Estimates for ideal, clean interfaces

- Pm-3m ScPt3(111) on Fm-3m SrCl2(111): ML-predicted r2SCAN+rVV10 (remark: this method failed a lab check: work of separation) interfacial work of separation 0.63 J/m2
- ZnGeAs2(110) [I-42d] on a ZnSnP2(110) [I-42d] substrate: ML-predicted r2SCAN+rVV10 interfacial work of separation 1.81 J/m2
- IrSi(101) [Pnma] on a FeSn(20-21) [P6/mmm] substrate: ML-predicted r2SCAN+rVV10 interfacial work of separation 2.42 J/m2
- ScAs(100) [Fm-3m] on a Cu2ZnSnS4(100) [I-4] substrate: ML-predicted r2SCAN+rVV10 (remark: this method failed a lab check: work of separation) interfacial work of separation 0.73 J/m2
- FePd(001) [P4/mmm] on a PbF2(111) [Fm-3m] substrate: ML-predicted r2SCAN+rVV10 (remark: this method failed a lab check: work of separation) interfacial work of separation 1.43 J/m2
- Fm-3m Cu(100) on I4/m Nb5Te4(110): ML-predicted r2SCAN+rVV10 interfacial work of separation 1.53 J/m2
- Pm-3m LaPd3(100) on C2/m NbSb2(20-1): ML-predicted r2SCAN+rVV10 interfacial work of separation 2.51 J/m2
- Cu3Sn(001) [Pmmn] on a Sr2Nb5O9(001) [P4/mmm] substrate: ML-predicted r2SCAN+rVV10 interfacial work of separation 1.24 J/m2
- Pnnm FeP2(101) on Pm-3m SrZrO3(100): ML-predicted r2SCAN+rVV10 interfacial work of separation 1.8 J/m2
- B6O(0001) [R-3m] on a MgPdF6(01-12) [R-3] substrate: ML-predicted r2SCAN+rVV10 interfacial work of separation 5.37 J/m2
- HfN(100) [Fm-3m] on a Ca3SiO(100) [Pnma] substrate: ML-predicted r2SCAN+rVV10 (remark: this method failed a lab check: work of separation) interfacial work of separation 0.82 J/m2
- Y-terminated aluminium diboride-structured YB2(11−21) covered by Ir(111): ML-predicted r2SCAN+rVV10 (remark: this method has passed no lab check, and failed one on pairs that react) interfacial work of separation 3.48 J/m2
- ThNi2(10-11) [P6/mmm] on a CdS(10-10) [P63mc] substrate: ML-predicted r2SCAN+rVV10 (remark: this method failed a lab check: work of separation) interfacial work of separation 1.73 J/m2
- Pd4Se(001) [P-421c] on a RuSi(100) [P213] substrate: ML-predicted r2SCAN+rVV10 (remark: this method failed a lab check: work of separation) interfacial work of separation 3.65 J/m2
- NbC(100) [Fm-3m] on a ScSb(100) [Fm-3m] substrate: ML-predicted r2SCAN+rVV10 interfacial work of separation 0.86 J/m2
- ZrSi2(010) [Cmcm] on an AgTcO4(001) [I41/a] substrate: ML-predicted r2SCAN+rVV10 (remark: this method failed a lab check: work of separation) interfacial work of separation 2.9 J/m2
- I-42m Ag2ZnSnS4(001) on R-3m NaScO2(0001): ML-predicted r2SCAN+rVV10 interfacial work of separation 1.21 J/m2
- Ti5Se4(110) [I4/m] on an Ag2SiO3(001) [P212121] substrate: ML-predicted r2SCAN+rVV10 (remark: this method failed a lab check: work of separation) interfacial work of separation 1.45 J/m2
- Al(100) [Fm-3m] on a ZnP2(001) [P43212] substrate: ML-predicted r2SCAN+rVV10 (remark: this method failed a lab check: work of separation) interfacial work of separation 0.96 J/m2
- Ta-terminated aluminium diboride-structured TaB2(0001) covered by TiAl(101): ML-predicted r2SCAN+rVV10 (remark: this method has passed no lab check, and failed one on pairs that react) interfacial work of separation 4.6 J/m2
- NbGa3(001) [I4/mmm] on an Y2C3(100) [I-43d] substrate: ML-predicted r2SCAN+rVV10 interfacial work of separation 2.08 J/m2
- WP2(021) [Cmc21] on a Zr2Si(211) [I4/mcm] substrate: ML-predicted r2SCAN+rVV10 interfacial work of separation 3.04 J/m2
- V(110) [Im-3m] on a BaB2O4(11-20) [R3c] substrate: ML-predicted r2SCAN+rVV10 (remark: this method failed a lab check: work of separation) interfacial work of separation 1.22 J/m2
- P63/mmc Sr(10-10) on P-6m2 WN(0001): ML-predicted r2SCAN+rVV10 interfacial work of separation 4.13 J/m2